Machine-learning estimates for real and hypothetical materials

formula	symmetry	functional	m_e* [m0]
Ta2Co3TeO12	Cc	ML-r2SCAN+U	7